Estimates for ideal, clean interfaces

We ran surrogate r2SCAN+rVV10 on a film of VP(101̄0) on CoAl(100) and found that its W_sep is 4.95 J/m2.

When a film of LiZn(100) on Ba₃TiS₅(001) is calculated with surrogate r2SCAN+rVV10 (remark: this method failed a lab check: work of separation), the W_sep is 0.89 J/m2.

We ran surrogate r2SCAN+rVV10 on a film of Pt₃Si(111̄) on CrSb(0001) and found that its W_sep is 3.05 J/m2.

We ran surrogate r2SCAN+rVV10 on a film of CoGa(110) on LaSn₃(100) and found that its W_sep is 2.05 J/m2.

We ran surrogate r2SCAN+rVV10 on Im-3m Fe(110) on R-3m PdCoO2(01-12) and found that its W_sep is 3.36 J/m2.

When a film of Zn(101̄0) on V₃B₂(110) is calculated with surrogate r2SCAN+rVV10, the W_sep is 3.68 J/m2.

We ran surrogate r2SCAN+rVV10 on Pm-3m Ca3PN(100) on I4/mmm Sr4P2O(001) and found that its W_sep is 1.01 J/m2.

When a film of HfRu(100) on DyH₂(111) is calculated with surrogate r2SCAN+rVV10, the W_sep is 3.04 J/m2.

When a film of PaAs(100) on SrSnO₃(010) is calculated with surrogate r2SCAN+rVV10 (remark: this method failed a lab check: work of separation), the W_sep is 2.97 J/m2.

We ran surrogate r2SCAN+rVV10 on a film of AuZn(100) on BaMg₂As₂(101̄1) (remark: this method failed a lab check: work of separation) and found that its W_sep is 1.09 J/m2.

We ran surrogate r2SCAN+rVV10 on a film of ScB₁₂(100) on CoGe(001) and found that its W_sep is 3.96 J/m2.

We ran surrogate r2SCAN+rVV10 on a film of InSb(100) on ZnSb₂O₆(100) and found that its W_sep is 0.85 J/m2.

We ran surrogate r2SCAN+rVV10 on a film of SrH₂(011) on TiS₃(001) and found that its W_sep is 0.48 J/m2.

We ran surrogate r2SCAN+rVV10 on a film of Rb₂S(111) on cubic HfO₂(111) and found that its W_sep is 0.29 J/m2.

When a film of Bi₄Se₃(0001) on TiSi₂(010) [Fddd] is calculated with surrogate r2SCAN+rVV10, the W_sep is 0.79 J/m2.

When I4/mmm ZrAl3(001) on Pm-3m KMgF3(110) is calculated with surrogate r2SCAN+rVV10 (remark: this method failed a lab check: work of separation), the W_sep is 0.75 J/m2.

When a film of Au(111) on ScPtSb(110) is calculated with surrogate r2SCAN+rVV10 (remark: this method failed a lab check: work of separation), the W_sep is 2.11 J/m2.

We ran surrogate r2SCAN+rVV10 on a film of HoMg(100) on AlGaN₂(110) [wurtzite (10-10)] (remark: this method failed a lab check: work of separation) and found that its W_sep is 2.9 J/m2.

When a film of trigonal La₂O₃(0001) on ThOS(001) is calculated with surrogate r2SCAN+rVV10, the W_sep is 0.67 J/m2.

When a film of fcc Co(110) on Li₂Te(110) is calculated with surrogate r2SCAN+rVV10 (remark: this method failed a lab check: work of separation), the W_sep is 1.23 J/m2.

When a film of HfS₃(001) on KLaO₂(101̄4) is calculated with surrogate r2SCAN+rVV10, the W_sep is 0.47 J/m2.

We ran surrogate r2SCAN+rVV10 on a film of Zr₂InN(0001) on CuAlTe₂(110) (remark: this method failed a lab check: work of separation) and found that its W_sep is 2.34 J/m2.

When a film of Ru(101̄0) on Na₃Sb(0001) is calculated with surrogate r2SCAN+rVV10 (remark: this method failed a lab check: work of separation), the W_sep is 1.48 J/m2.

We ran surrogate r2SCAN+rVV10 on a film of WN(0001) on Ba₃As₂O₈(0001) (remark: this method failed a lab check: work of separation) and found that its W_sep is 0.82 J/m2.

We ran surrogate r2SCAN+rVV10 on a film of perovskite CaSnO₃(100) on ZrSe₃(001) and found that its W_sep is 0.38 J/m2.

When a film of LiPd(101̄0) on CaWO₄(101) is calculated with surrogate r2SCAN+rVV10 (remark: this method failed a lab check: work of separation), the W_sep is 0.95 J/m2.

When a film of ZnTe(110) on ScNbO₄(110) is calculated with surrogate r2SCAN+rVV10, the W_sep is 0.38 J/m2.

We ran surrogate r2SCAN+rVV10 on C2/m Hf2Te(001) on I4/mmm TiAl3(112) and found that its W_sep is 1.63 J/m2.

When Ir(111) bonded to scheelite-type SrMoO₄(001) is calculated with surrogate r2SCAN+rVV10 (remark: this method failed a lab check: a work of adhesion's change between two substrates), the W_sep is 0.83 J/m2.

We ran surrogate r2SCAN+rVV10 on Pmn21 Cu2MgSiS4(010) on P-3m1 MgCl2(0001) and found that its W_sep is 0.21 J/m2.

We ran surrogate r2SCAN+rVV10 on a film of PbBrF(001) on InAs(100) and found that its W_sep is 0.49 J/m2.

When a film of TaMoN(001) on YPt₂(110) is calculated with surrogate r2SCAN+rVV10, the W_sep is 2.15 J/m2.